Machine-learning estimates for possibly hypothetical materials

[ML-r2SCAN meta-GGA] Mg4AuIn3 (P4/mmm): ρ = 6.21 g/cc
[ML-r2SCAN meta-GGA] LiLaTe2 (R-3m): ρ = 5.20 g/cc